At the ML-r2SCAN level, Ta2SrRaO7 (Pmmn) shows a mean linear CTE at 300 K of 9.2 10⁻⁶/K.